Output of a DFT surrogate for materials that may not exist

Task: estimate the ML model of the study of adsorption in HSE06+D4 (starting from r2SCAN's structures) result for a (1 1 0)-oriented surface of NaCuSe2 (Pnnm).
Answer: F adsorption energy (HSE06+D4) 0.7 eV

Task: estimate the ML-r²SCAN result for a (0 1 0)-oriented surface of ordered Si0.6Sn0.4I2 (Pmna).
Answer: CO adsorption energy using the regularized-restored SCAN (r²SCAN) functional -0.3 eV

Q: What does an ML model of the study of adsorption in HSE06 (starting from r2SCAN's structures) give for a (0001)-oriented surface of FeCo6Ni (P-6m2)?
A: The HSE06 adsorption energy of HCOO is -1.6 eV.

Task: estimate the ML model of the study of adsorption in HSE06+D4 (starting from r2SCAN's structures) result for a (1 1 0)-oriented surface of Ta2VRh9 (P4/mmm).
Answer: N adsorption energy (HSE06+D4) -1.4 eV

Q: What does ML-r²SCAN give for the (001) surface of HfTiSb2 (Pmma)?
A: The NH3 adsorption energy using the regularized-restored SCAN (r²SCAN) functional is -1.3 eV.

Task: estimate the ML model of the study of adsorption in HSE06 (starting from r2SCAN's structures) result for a (21-31)-oriented surface of MgNi21S6N7 (R-3).
Answer: HSE06 adsorption energy of HCOO -1.6 eV

Q: What does an ML model of the study of adsorption in HSE06 (starting from r2SCAN's structures) give for the (001) surface of GeMn3Ni12 (P4/mmm)?
A: The HSE06 adsorption energy of CO is -1.8 eV.

Task: estimate the ML-r²SCAN result for a (1 0 5)-oriented surface of scandium diboride (ScB2) (I41/amd).
Answer: r²SCAN ΔE_ads(O) -2.9 eV

Task: estimate the ML model of the study of adsorption in HSE06+D4 (starting from r2SCAN's structures) result for a (11-21)-oriented surface of TiC8 (P6/mmm).
Answer: O adsorption energy (HSE06+D4) -1.0 eV

Task: estimate the ML-RPBE result for a (0001)-oriented surface of NiAu2Si6 (P-3m1).
Answer: E_ads(H) from RPBE 0.2 eV

Q: What does ML-RPBE give for the (010) surface of CaPdO3 (C2/c)?
A: The E_ads(Cl) from RPBE is -0.2 eV.

Task: estimate the ML-RPBE result for a (10-11)-oriented surface of Fe4Ni5 (C2/m).
Answer: DFT-RPBE OH adsorption energy -0.5 eV

Q: What does ML-RPBE give for a (3 1 1)-oriented surface of Zr2TcRh (Fm-3m)?
A: The E_ads(O) from RPBE is -2.3 eV.

Task: estimate the ML model of the study of adsorption in HSE06 (starting from r2SCAN's structures) result for the (120) surface of BaLaAlO4 (P212121).
Answer: fluorine adsorption energy calculated with the HSE06 hybrid functional -0.7 eV

Task: estimate the ML-RPBE result for the (100) surface of Ti6VNi5 (P2/m).
Answer: E_ads(O) from RPBE -2.7 eV

Task: estimate the ML model of the study of adsorption in HSE06+D4 (starting from r2SCAN's structures) result for the (001) surface of BaY2O2 (I4/mmm).
Answer: O adsorption energy (HSE06+D4) -2.4 eV